Machine-learning estimates, not calculations

According to estimated HSE, the iron–carbon complex (Fe_i–C_O) in monoclinic hafnium dioxide (P2_1/c) has a binding energy (positive if they attract) (C_O(-2) + Fe_i(0) → C_O–Fe_i(-2)) of 0.65 eV.
At the surrogate HSE level, the lithium–vacancy complex (Li_i–V_Si) in zinc-blende silicon carbide shows a binding energy (positive if they attract) (v_Si(-1) + Li_i(+1) + e⁻ → v_Si–Li_i(-1)) of 2.44 eV.